Q: What does ML-DFT (r2SCAN) give for a-Al$_{0.67}$Si$_{0.33}$O$_{1.543}$N$_{0.081}$ (remark: a learned potential made the glass)?
A: The formation energy is -2.9 eV/atom.

Task: estimate the ML-r2SCAN+D3 result for a-Ga$_{10}$Sb$_{18}$S$_{72}$ (remark: a learned potential made the glass).
Answer: formation energy -0.2 eV/atom